Surrogate-model predictions

Compound; Symmetry; Case; Theory; Remark; Result
α-Al2O3; -; N_O-C_i pair; ML-HSE06; shallow levels aren't counted; transition level above valence band (-1/-3) 6.19 eV
beta-Ga2O3; C2/m; Cu on Ga's site next to interstitial Na; ML-estimated HSE06; shallow levels aren't counted; +1/0 charge-state transition energy above the VBM 1.26 eV
HfO2; Pca21; tin in place of one hafnium atom beside substitutional aluminum on the hafnium sublattice; ML-predicted HSE06; shallow levels aren't counted; thermodynamic 0/-1 level above the valence band 1 eV
β-Si3N4; P63/m; C_N-C_N complex; ML-HSE06; shallow levels aren't counted; thermodynamic +2/+1 level above the valence band 0.85 eV
wurtzite AlN; P63mc; Mo on Al's site next to interstitial C; ML-estimated HSE06; shallow levels aren't counted; ε(-1/-2) above the valence band maximum 4.68 eV
monoclinic ZrO2; P21/c; Ta on Zr's site next to interstitial Fe; ML-estimated HSE06; shallow levels aren't counted; location of ε(+2/+1) above the valence band edge 3.41 eV
c-BN; -; nearest-neighbour configuration of a single Ca atom replacing B and S at a site normally held by N; ML-HSE06; shallow levels aren't counted; transition level above valence band (+2/+1) 0.17 eV
HfZrO4; Pc; complex of Ti on the Zr sublattice and Al at a site normally held by Zr at nearest-neighbour separation, an ordered alloy; ML-HSE06; shallow levels aren't counted; transition level above valence band (-2/-3) 5.25 eV
4H-SiC; -; Nb_Si-Y_Si complex; ML-predicted HSE06; shallow levels aren't counted; +1/0 level relative to the VBM 0.34 eV